Estimated by a model fitted to DFT

Compound	Symmetry	System	Method	Result
ZrO2	-	interstitial Pd atom, q = 0, tetragonal	ML-r2SCAN	long-range migration barrier 1.35 eV
HfO2	P21/c	migration of interstitial N, monoclinic, charge -3	ML-estimated HSE06	hopping barrier for long-range diffusion 2.34 eV